{"formula": "W15Mo16Fe", "sg": "F-43m", "xc": "ML-DFT-PBEsol", "bulk modulus K [GPa]": 297}
{"formula": "Ba2NiPoO6", "sg": "Fm-3m", "xc": "ML-DFT-r2SCAN", "predicted E_gap [eV]": 0.03}
{"formula": "zinc oxide (000-1)/palladium ditelluride interface", "xc": "ML-r²SCAN with HSE06 band edges", "remark": "this method failed a lab check", "Schottky barrier to the conduction band [eV]": 1.53}
{"formula": "BiSn3S6", "sg": "P21/m", "xc": "ML-DFT-HSE06", "predicted E_gap [eV]": 0.00}